{"formula": "Be3SrZn2W2O12", "sg": "R3m", "case": "Al_Be", "xc": "ML-DD-RSH-CAM", "remark": "further charges may be stable", "transition level above valence band (+1/0) [eV]": 4.61}
{"formula": "BeZrF6", "sg": "Cmme", "case": "F vacancy", "xc": "ML-HSE06", "remark": "further charges may be stable", "transition level above valence band (+1/0) [eV]": 7.44}
{"formula": "kesterite AgCuZnSnSe4", "case": "Sb_Sn", "xc": "ML-HSE06", "remark": "further charges may be stable", "transition level above valence band (+1/0) [eV]": 0.49}
{"formula": "CaB2O4", "sg": "Pbcn", "case": "La on Ca's site", "xc": "ML-r2SCAN with HSE06 band edges", "remark": "further charges may be stable", "transition level above valence band (+1/0) [eV]": 5.88}